Neural-network predictions for known or invented materials (not first-principles results)

At the ML-r²SCAN level, the Ag host with Y solute at T = 400 K shows a ΔG_seg at grain boundaries of -0.48 eV.
According to ML-r²SCAN, the Co host with Ca solute at T = 400 K has a ΔG_seg at grain boundaries of -1.51 eV.
According to ML-r²SCAN, the Al host with Au solute at T = 800 K has a ΔG_seg at grain boundaries of -0.43 eV.
According to ML-r²SCAN, the W host with Pd solute at T = 600 K has a ΔG_seg at grain boundaries of -1.51 eV.
At the ML-r²SCAN level, K in Mo at 550 K shows a ΔG_seg at grain boundaries of -2.29 eV.
According to ML-r²SCAN, S in Al at 850 K has a ΔG_seg at grain boundaries of -1.02 eV.
At the ML-r²SCAN level, Sb in Ti at 600 K shows a ΔG_seg at grain boundaries of -0.31 eV.
According to ML-r²SCAN, the Ru host with In solute at T = 450 K has a ΔG_seg at grain boundaries of -0.75 eV.
According to ML-r²SCAN, the Rh host with Pb solute at T = 700 K has a ΔG_seg at grain boundaries of -0.87 eV.
According to ML-r²SCAN, the Ta host with Cr solute at T = 600 K has a ΔG_seg at grain boundaries of -0.62 eV.
At the ML-r²SCAN level, the Mo host with Pd solute at T = 800 K shows a ΔG_seg at grain boundaries of -1.14 eV.
According to ML-r²SCAN, P in Al at 850 K has a ΔG_seg at grain boundaries of -0.56 eV.
According to ML-r²SCAN, the Ag host with I solute at T = 800 K has a ΔG_seg at grain boundaries of -0.60 eV.
At the ML-r²SCAN level, the Au host with Cd solute at T = 550 K shows a ΔG_seg at grain boundaries of -0.23 eV.
At the ML-r²SCAN level, the Al host with Ta solute at T = 500 K shows a ΔG_seg at grain boundaries of -0.32 eV.
According to ML-r²SCAN, the Pt host with Sr solute at T = 550 K has a ΔG_seg at grain boundaries of -1.52 eV.
According to ML-r²SCAN, technetium in hexagonal close-packed cobalt at 500 K has a ΔG_seg at grain boundaries of -0.22 eV.
At the ML-r²SCAN level, the Cu host with Mn solute at T = 700 K shows a ΔG_seg at grain boundaries of -0.23 eV.
At the ML-r²SCAN level, Hf in Cu at 650 K shows a ΔG_seg at grain boundaries of -0.84 eV.
At the ML-r²SCAN level, the Co host with Mg solute at T = 550 K shows a ΔG_seg at grain boundaries of -0.53 eV.
According to ML-r²SCAN, the Rh host with Sb solute at T = 550 K has a ΔG_seg at grain boundaries of -0.68 eV.
According to ML-r²SCAN, the Ir host with Zn solute at T = 550 K has a ΔG_seg at grain boundaries of -0.32 eV.
According to ML-r²SCAN, the W host with C solute at T = 900 K has a ΔG_seg at grain boundaries of -2.78 eV.
At the ML-r²SCAN level, the Al host with Tl solute at T = 500 K shows a ΔG_seg at grain boundaries of -0.76 eV.
According to ML-r²SCAN, the Ag host with Hf solute at T = 900 K has a ΔG_seg at grain boundaries of -0.08 eV.
At the ML-r²SCAN level, the Rh host with Tl solute at T = 600 K shows a ΔG_seg at grain boundaries of -0.81 eV.
According to ML-r²SCAN, Si in Pd at 800 K has a ΔG_seg at grain boundaries of -0.92 eV.
According to ML-r²SCAN, Sc in Pt at 900 K has a ΔG_seg at grain boundaries of -0.11 eV.
At the ML-r²SCAN level, the Ni host with K solute at T = 400 K shows a ΔG_seg at grain boundaries of -2.03 eV.
At the ML-r²SCAN level, the Ti host with P solute at T = 550 K shows a ΔG_seg at grain boundaries of -0.68 eV.
According to ML-r²SCAN, the Co host with Y solute at T = 750 K has a ΔG_seg at grain boundaries of -1.49 eV.
According to ML-r²SCAN, the Rh host with V solute at T = 400 K has a ΔG_seg at grain boundaries of -0.14 eV.